Surrogate-model predictions for known or invented materials (not first-principles results)

At the ML-r2SCAN+rVV10 with HSE06 band edges level, SnO monolayer/NiSi2(110) (remark: this method failed a lab check) shows an electron barrier of 1.51 eV.
At the ML-r2SCAN+rVV10 with HSE06 band edges level, GaTe monolayer/ZrC(100) (remark: this method failed a lab check) shows an electron barrier of 0.49 eV.
At the ML-r2SCAN+rVV10 with HSE06 band edges level, WSi2N4 monolayer/NbC(100) (remark: this method failed a lab check) shows an electron barrier of 0.48 eV.
According to ML-r2SCAN+rVV10 with HSE06 band edges, monolayer HfSe2 on IrTe2 (remark: this method failed a lab check) has an electron barrier of 0.30 eV.